{"compound": "Lu₂PdGe₆", "space_group": "Cmce, no. 64", "method": "ML-r2SCAN", "shear modulus [GPa]": 63}
{"compound": "Si₂Ni₂SnRuPt₃", "space_group": "P6̄m2, no. 187", "system": "(112̄2) slab", "method": "ML-r2SCAN", "WF [eV]": 4.80}
{"compound": "La8NSe4S3", "space_group": "R-3m", "method": "ML-r2SCAN", "predicted E_gap [eV]": 0.00}
{"compound": "non-crystalline Al₁₅B₂₈Co₅₇", "method": "ML-r2SCAN", "remark": "a learned potential made the glass", "material density [g/cc]": 7.04}
{"compound": "ZrPdGa", "space_group": "Pnma, no. 62", "method": "ML-r2SCAN", "bare plasma frequency ω_pl [eV]": 3.45}
{"compound": "TiHoN₂", "space_group": "R3̄m, no. 166", "method": "ML-r2SCAN", "room-temperature resistivity [μΩ-cm]": 21.9}
{"compound": "KZnZr₂Bi₂O₁₂", "space_group": "P1̄, no. 2", "method": "ML-r2SCAN", "ε_∞ (r2SCAN)": 4.41}
{"compound": "C₁₀H₁₄Fe₂O₈P₂Mn₂", "space_group": "P2₁/c, no. 14", "method": "ML-r2SCAN+rVV10", "compression modulus [GPa]": 19.3}
{"compound": "Ru₃Ca/HfO₂ interface", "method": "ML-r2SCAN", "remark": "a learned potential made the glass; this method failed a lab check", "Φ_m,eff [eV]": 3.38}
{"compound": "Pd(111)/single-layer TiS₃ contact", "method": "ML-r2SCAN+rVV10", "work per unit area to rigidly separate the interface [J/m2]": 1.71}
{"compound": "crystalline NbTiC₂/ZrO₂ interface", "method": "ML-r2SCAN", "remark": "a learned potential made the glass", "unrelaxed W_ad [J/m2]": 1.67}
{"compound": "interface of β-Ga₁.₇₅Al₀.₂₅O₃ with β-Ga₂O₃ on β-In₀.₂₅Ga₁.₇₅O₃(010)", "method": "an ML model of a dielectric-dependent hybrid + SOC", "remark": "this method failed a lab check", "valence-band edge of β-Al₀.₂₅Ga₁.₇₅O₃ above that of β-Ga₂O₃ [eV]": 0.03}